Machine-learning estimates, not calculations

1. monoclinic Ga2O3, Fe_Ga-Nb_Ga pair: ML-HSE06 (remark: shallow levels aren't counted) transition level above valence band (0/-1) 4.01 eV
2. monoclinic ZrO2 (P21/c), substitutional Ti on the Zr site in the first coordination shell of S at a site normally held by O: ML-HSE06 (remark: shallow levels aren't counted) 0/-1 thermodynamic level (from VBM) 3.76 eV
3. HfZrO4 (Pc), Y on Zr's site next to interstitial Mn, an ordered alloy: estimated HSE06 (remark: shallow levels aren't counted) thermodynamic +3/+2 level above the valence band 1.7 eV
4. β-Si3N4, nearest-neighbor pair of interstitial H and substitutional Nb on the Si sublattice: ML-estimated HSE06 (remark: shallow levels aren't counted) thermodynamic charge transition level (-1/-2) from the valence band 4.86 eV